Approximate values from a learned model (not first-principles results).

formula	space group	method	remark	predicted band gap [eV]
BeHgZn2S4	I-4	ML-HSE	-	2.84
TiPtO₄	Cmmm	ML-DD-r2SCANH with spin-orbit coupling	-	1.40
Ba₃SrSn₇O₁₅	P-3m1	ML-HSE	-	2.89
YZr2IO8F	P-3	ML-HSE	-	1.77
Nd2BeO4	P21/c	ML-HSE	4f levels left out	5.69
K₃GdLuBO₆	P312	ML-HSE	-	4.82
Y₂HfCuAgS₆	Imma	ML-HSE	-	1.63
PbGe₇O₁₆	Immm	ML-HSE	-	2.71
NdSbO₄	C2/c	ML-HSE	4f levels left out	4.28
Ca₅La₆PdGa₁₈O₆S₃₆	P1	ML-HSE	-	2.18
Ba5Sr2Ca3Sn5	Cm	an ML model of an optimally tuned hybrid with spin-orbit coupling	-	0.50
GaGe₂Si₄As	P1	ML-DD-RSH-CAM with spin-orbit coupling	-	0.98
HgIn₄P₄Se	R3m	ML-GW (G0W0@HSE06)	-	1.15
Li4Al2Pd5Nb4O25	P1	ML-HSE	-	2.51
Cs₉PTe₃	Pm-3m	ML-HSE	-	1.19
CaAl₄Ti₂O₁₁	Pmn2₁	ML-HSE	-	4.81
BaSrUO₅	P2₁/m	ML-HSE	-	3.94
Ga₂V₃Sb(AsO₄)₆	P1	ML-HSE	-	2.78
LiV₂InAtO₇	R-3	ML-HSE	-	1.01
Er₅Sn₂Bi₃Sb₂	P-3m1	ML-HSE	4f levels left out	0.00
AgScSnSe₃	Cmcm	ML-HSE	-	1.30
MgGa₂TiO₆	Pna2₁	ML-HSE	-	5.03
Na₂Sr₂(O₂)₃	C2/m	ML-HSEsol	-	4.66
SrMn₂O₆	P-31m	ML-HSE	-	0.00
Ho₂MgSe₄ spinel	-	ML-HSE	4f levels left out	2.18
CsLaCdS₃	Cmcm	ML-HSE	-	3.64
PbSb₂MnRu₂O₉	Cm	ML-HSE	-	1.14
Cs₂(OH)Cl	P2₁/m	ML-HSE	-	5.38
Ba2Ga3Sb2Pb2O15	Cm	ML-HSE	-	0.58
SrNd₄Si₃O₁₃	P6₃	ML-HSE	4f levels left out	6.39
KAgPS₃	C2/m	ML-HSE	-	2.67
Ca₃SnS₂O₁₁	Pc	ML-HSE	-	5.32